Neural-network predictions (not calculations):

At the ML-r²SCAN+rVV10 level, I4/mmm Dy2O2Te(103) on Fm-3m Rb2S(111) shows a minimum distance across the interface d_min of 2.66 Å. At the ML-r²SCAN+rVV10 level, a TiO₂(100) (P4₂/mnm)/triclinic Ca₂V₂O₇(100) stack shows a minimum distance across the interface d_min of 1.93 Å. According to ML-r²SCAN+rVV10, a cubic Cs₂TeCl₆(100)/rock-salt ThP(100) stack, coincidence cell 2 has a minimum distance across the interface d_min of 2.87 Å. According to ML-r²SCAN+rVV10, a tetragonal CuGaS₂(110)/cubic SiC₂N₄(111) stack has a minimum distance across the interface d_min of 1.90 Å. At the ML-r²SCAN+rVV10 level, P63/mmc MgMoN2(0001) on P-6m2 MoP(0001) shows a minimum distance across the interface d_min of 2.36 Å. According to ML-r²SCAN+rVV10, a rhombohedral RbTmS₂(0001)/hexagonal BN(0001) stack has a minimum distance across the interface d_min of 3.44 Å. According to ML-r²SCAN+rVV10, a η′-Cu₆Sn₅(100)/trigonal SiO₂(101̄0) stack, coincidence cell 3 has a minimum distance across the interface d_min of 1.92 Å. At the ML-r²SCAN+rVV10 level, a cubic LuRh₂(110)/chalcopyrite AgInTe₂(110) stack shows a minimum distance across the interface d_min of 2.55 Å. According to ML-r²SCAN+rVV10, P21/c La2Si2O7(001) on Fm-3m GeTe(110), fit 4 has a minimum distance across the interface d_min of 1.92 Å. According to ML-r²SCAN+rVV10, I4/mcm FeSn2(110) on R-3m KHoS2(10-14) has a minimum distance across the interface d_min of 2.51 Å. According to ML-r²SCAN+rVV10, a rhombohedral KLaO₂(0001)/1T-PtTe₂(0001) stack has a minimum distance across the interface d_min of 3.50 Å. According to ML-r²SCAN+rVV10, an orthorhombic IrGe(101)/bcc Nb(111) stack has a minimum distance across the interface d_min of 2.52 Å. At the ML-r²SCAN+rVV10 level, I-4 Cu2ZnGeTe4(001) on I-42m Cu2HgSiTe4(001) shows a minimum distance across the interface d_min of 2.49 Å. According to ML-r²SCAN+rVV10, an orthorhombic MgGeN₂(010)/rhombohedral Sb(0001) stack has a minimum distance across the interface d_min of 2.16 Å. According to ML-r²SCAN+rVV10, P6/mmm ScB2(0001) on Pmmm KAuO2(001) has a minimum distance across the interface d_min of 3.10 Å. According to ML-r²SCAN+rVV10, a perovskite YScO₃(001)/cubic SrF₂(110) stack has a minimum distance across the interface d_min of 2.24 Å. According to ML-r²SCAN+rVV10, an orthorhombic ZnSiN₂(010)/tetragonal Ta₃B₂(111) stack has a minimum distance across the interface d_min of 1.87 Å. At the ML-r²SCAN+rVV10 level, P6/mmm YbSi2(11-21) on P63/mmc MoTe2(0001), fit 2 shows a minimum distance across the interface d_min of 3.21 Å. According to ML-r²SCAN+rVV10, a NaCl-type HoS(100)/rhombohedral Sb(0001) stack has a minimum distance across the interface d_min of 3.10 Å. According to ML-r²SCAN+rVV10, a tetragonal BaNb₇O₉(001)/half-Heusler NbFeSb(110) stack has a minimum distance across the interface d_min of 2.02 Å. At the ML-r²SCAN+rVV10 level, a cubic KCl(100)/δ-ZnCl₂(010) stack shows a minimum distance across the interface d_min of 2.35 Å. According to ML-r²SCAN+rVV10, an orthorhombic Hf₃AlN(001)/orthorhombic TiSi(110) stack, coincidence cell 2 has a minimum distance across the interface d_min of 2.42 Å. At the ML-r²SCAN+rVV10 level, a cubic RbF(100)/orthorhombic InSbS₃(001) stack shows a minimum distance across the interface d_min of 3.00 Å. According to ML-r²SCAN+rVV10, I41md TaAs(101) on Pbcn AlTaO4(010) has a minimum distance across the interface d_min of 2.08 Å. At the ML-r²SCAN+rVV10 level, a cubic SrSe(100)/rhombohedral CuRhO₂(101̄4) stack shows a minimum distance across the interface d_min of 2.42 Å. According to ML-r²SCAN+rVV10, a cubic CdTe(100)/tetragonal RbN₃(112) stack, coincidence cell 3 has a minimum distance across the interface d_min of 2.35 Å. At the ML-r²SCAN+rVV10 level, a hexagonal C(0001)/tetragonal TaP(103) stack shows a minimum distance across the interface d_min of 3.30 Å. At the ML-r²SCAN+rVV10 level, a L10 NbIr(110)/monoclinic MoO₂(010) stack shows a minimum distance across the interface d_min of 1.96 Å. At the ML-r²SCAN+rVV10 level, a cubic YNiBi(110)/LuPtSb(110) (F4̄3m) stack shows a minimum distance across the interface d_min of 2.60 Å. At the ML-r²SCAN+rVV10 level, a rhombohedral RbHoS₂(101̄4)/tetragonal GeO₂(110) stack shows a minimum distance across the interface d_min of 2.28 Å. According to ML-r²SCAN+rVV10, an orthorhombic YCuS₂(001)/monoclinic Nb₂O₅(111) stack has a minimum distance across the interface d_min of 2.13 Å. According to ML-r²SCAN+rVV10, a cubic Laves phase ZrW₂(100)/monoclinic YTaO₄(111̄) stack, coincidence cell 2 has a minimum distance across the interface d_min of 2.03 Å.